Estimates, from a fitted model

For each compound: ML-estimated band gap [eV]; ML-estimated melting point [K]
KTbS₁.₉Se₀.₁: 3.56 1834
Ge1 K1 Nd1 S4 [P2₁]: 3.16 1274
Fe₀.₁₇Zr₀.₈Hf₀.₂Se₂ (iron zirconium hafnium selenide): 0.40 1603
Cs₀.₆Rb₀.₄SnI₃ (cesium rubidium tin iodide): 1.39 673
Be₀.₂₅Mg₀.₇₅O (beryllium magnesium oxide): 7.91 2453
IrSn₀.₄₉Se₁.₅₁ (iridium tin selenide) [Pa3̄]: 0.79 1493
MnCu₁.₄Ag₀.₆S₂ (manganese copper silver sulfide): 1.61 1205
K₂GeSb₀.₀₄As₁.₉₆: 1.27 912